Estimates, from a fitted model

# ML-estimated linear thermal expansion coefficient [10⁻⁶/K]; ML-estimated thermal conductivity [W/(cm K)]; ML-estimated melting point [K]; ML-estimated Young's modulus [GPa]; ML-estimated incompressibility [GPa]
RbTiPS5 = 20.2 0.0107 968 35.5 23.3
Sc0.43Zr0.57Al3 (#221) = 13.9 0.53 1784 180 94
CoH10N3O14 = 28.1 0.0155 390 26.2 19.1
Ba2NaLa3O4 = 17.3 0.065 1669 51 39.9